Estimates, from a fitted model

Columns: ML-estimated Debye temperature Θ_D [K]; ML-estimated shear modulus μ [GPa]; ML-estimated incompressibility [gigapascals]; ML-estimated atomic volume [Å³/atom]
ClNbSmTiV is 275 41.2 80 19.94
B₂CHoRh₂ is 352 62 210 12.09
CaRhSi3 is 374 42.3 100 17.14
Br₆CRb₂ (space group C2/m) is 114 4.67 10 32.6
Ge₁.₇Co₀.₃ is 332 47.1 100 17.25
Mn0.5Mg0.5F2 is 487 39.3 90 12.14
MoS₉Se₅Si₆ is 207 10.3 17 25.6
Hf₂Al₀.₅₉Sb₀.₄₁C (space group P6₃/mmc) is 395 103 160 16.60
BaGa₂Ge₂ is 272 29.9 54 23.4
Co₃Ge₂LiO₈ is 499 58 130 10.57
ScCo3B15 is 927 165 230 7.80
La3Ir4 (space group R-3) is 172 30.2 120 21.8
Li2.4As0.5Se0.5 is 427 31.5 33 16.66
Mg2Pt3 is 300 69 160 15.52
CdInPS is 253 25.4 64 25.2
Ge₂Mn₂Sr₃ is 243 25.9 44 26.7